# A fitted model's guesses for known or invented materials (not calculations)

| compound | space group | method | static dielectric constant κ |
|---|---|---|---|
| cubic silver niobate (AgNbO3) | Im-3m, #229 | ML-HSE | 202 |
| orthorhombic LuScIn2O6 | Pmn2_1, #31 | ML-HSE | 19.8 |
| rhombohedral Ba6GeNb4O18 | R-3m, #166 | ML-r²SCAN | 35.2 |
| LiBaAlTe3 | Cmcm | ML-r²SCAN | 14.6 |
| rhombohedral indium monosulfide (InS) | R-3m, #166 | ML-r²SCAN and r²SCAN+rVV10 | 9.3 |
| hexagonal CsMg(CO3)F | P-62m, #189 | ML-r²SCAN | 6.41 |
| LiMgAl2SbTe3 | Cm | ML-r²SCAN and r²SCAN+rVV10 | 8.9 |
| monoclinic Ag2CdSiSeS3 | Cm, #8 | ML-r²SCAN | 9.4 |
| trigonal AgHgBr3 | P3_121, #152 | ML-r²SCAN and r²SCAN+rVV10 | 11.7 |
| monoclinic Be2ScTaO6 | P2_1/m, #11 | ML-r²SCAN | 18.6 |
| triclinic CaTiAs2O8 | P-1, #2 | ML-r²SCAN+U | 17.7 |
| triclinic Fr2Li8Al10HfGe9O40 | P1, #1 | ML-HSE | 6.9 |
| tetragonal TlNaI2 | I4/mcm, #140 | ML-r²SCAN and r²SCAN+rVV10 | 15.6 |
| K2LiAsO4 | P21/c | ML-r²SCAN | 7.3 |
| hexagonal K3YSi2O7 | P6_3/mcm, #193 | ML-r²SCANh | 8.5 |
| triclinic Ga5H5AuCl6F3 | P-1, #2 | ML-r²SCAN0 | 5.27 |
| monoclinic C12H11BrN2O2S | C2/c, #15 | ML-PBEsol+U | 4.25 |
| tetragonal Mg2NiN2 | I4/mmm, #139 | ML-r²SCAN and HSE06 | 13.1 |
| Ca3MgTa6Nb2O24 | P42/mnm | ML-r²SCAN+U, with HSE06's ε∞ | 71 |
| monoclinic MgNiP4O12 | C2/c, #15 | ML-r²SCAN+U and HSE06 | 5.34 |
| Y2CoRhO6 | P21/c | ML-r²SCAN+U and HSE06 | 15.5 |
| monoclinic CaTiVBiO6 | P2_1/m, #11 | ML-r²SCAN+U and HSE06 | 43.6 |
| Ra(AsF6)2 | P2/m | ML-r²SCAN and r²SCAN+rVV10 | 4.88 |
| triclinic Ba3Sb2O6 | P-1, #2 | ML-r²SCAN | 16.6 |
| monoclinic Ag2NiF8 | P2_1/c, #14 | ML-r²SCAN+U and HSE06 | 5.11 |
| orthorhombic (H3O)CdBr3 | Pnma, #62 | ML-r²SCAN and r²SCAN+rVV10 | 7.1 |
| monoclinic HgH2S4O14 | P2_1/c, #14 | ML-r²SCAN+rVV10 and HSE06 | 6.17 |
| Ca6SiO8 | Cmc21 | ML-r²SCAN | 10.7 |
| Sr3ZrV2O9 | C2 | ML-r²SCAN+U and HSE06 | 62.2 |
| tetragonal ZnBa4(SiN2)5 | I-4, #82 | ML-r²SCANh | 14.6 |
| monoclinic Rb2Ca3Si3O10 | C2/c, #15 | ML-r²SCAN | 9.2 |
| orthorhombic LuAlGeS2O7 | P222, #16 | ML-r²SCAN | 9.5 |